Approximate values: calculated results with some random noise added.

For the E_seg per defect of a Σ11(113) grain boundary in Co with substitutional P at the loose site, approximate r²SCAN yields about 0.13 eV.
The value we adopt for the approximate r²SCAN E_seg per defect of a Σ7(123) rhodium grain boundary with hydrogen segregated to interstitial site 1 and sulfur to interstitial site 3, and with hydrogen replacing the host atom at the large-volume site and phosphorus the one at the small-volume site is -0.84 eV.
In this work, the E_seg per defect for a Σ5(310) grain boundary in Mo with S for its roomy atom at the approximate HSE06 (VASP, on a learned potential's structure, coarse mesh) level is about -2.36 eV.
Within the approximate r2SCAN (VASP, on a learned potential's structure, cutoff ev: 450, mesh ang: 32, semicore: True) approximation, the E_seg per defect for the F-decorated Σ7(123) GB in Rh (interstitial position 1) takes the value about -1.6 eV.
For the E_seg per defect of the Ru (11-21) grain boundary with S at interstitial site 1, approximate r2SCAN (Ansatz, on a learned potential's structure, coarse mesh) yields -0.53 eV.
The table lists the approximate LDA (VASP, on a learned potential's structure) E_seg per defect for a Σ17(223) copper grain boundary with sulfur replacing the host atom at the roomy site as about -0.31 eV.
[approximate LDA (Quantum ESPRESSO, on a learned potential's structure)] The E_seg per defect for the Σ3 twist (110) molybdenum grain boundary with an impurity O atom occupying interstice 1 is about -0.99 eV.
As for the Ir Σ9(221) GB with Cl segregated to both the expanded and the compressed substitutional site, the E_seg per defect with approximate r²SCAN comes out at about -2.74 eV.
